Formula	Symmetry	Functional	Refractive index at 589 nm (across c)
Gd4H3I4Br4F	P63mc	ML-r²SCAN+rVV10 shifted to the HSE06 gap	2.15
LaCu3(OH)6Cl3	P-3m1	ML-r²SCAN shifted to the HSE06 gap	1.82
rhombohedral Ag2TiSeO6	R3, rhombohedral	ML-r²SCAN shifted to the HSE06 gap	2.37
tetragonal Mg5Al2O8	I4/mmm, tetragonal	ML-r²SCAN shifted to the HSE06 gap	1.68
tetragonal Ba3Sc2SeSO4	P-4, tetragonal	ML-r²SCAN shifted to the HSE06 gap	2.21
trigonal CrSrRuO6	P-31c, trigonal	ML-r²SCAN shifted to the HSE06 gap	2.99
hexagonal Ba3AlAs3	P63/m, hexagonal	ML-r²SCAN+rVV10 shifted to the HSE06 gap	3.33
rhombohedral MgSi(AlO3)2	R-3, rhombohedral	ML-r²SCAN shifted to the HSE06 gap	1.72
I	P63mc	ML-r²SCAN shifted to the HSE06 gap + spin-orbit coupling	3.10
hexagonal Cs4Na2BiSb	P-6m2, hexagonal	ML-r²SCAN+rVV10 shifted to the HSE06 gap	2.91
trigonal Ga2BaF8	P-3m1, trigonal	ML-r²SCAN shifted to the HSE06 gap	1.48
trigonal Ni3MnTa2O9	P-3m1, trigonal	ML-r²SCAN+U shifted to the HSE06 gap	2.21
Ba2Fe2OSe2F2	I4/mmm	ML-r²SCAN shifted to the HSE06 gap	2.24
trigonal Be2Te3O8	P3m1, trigonal	ML-r²SCAN shifted to the HSE06 gap	2.11
tetragonal AgCsS	P4/nmm, tetragonal	ML-r²SCAN+rVV10 shifted to the HSE06 gap	2.41
Sr3MnRu2O9	P-3m1	ML-r²SCAN+U shifted to the HSE06 gap	3.49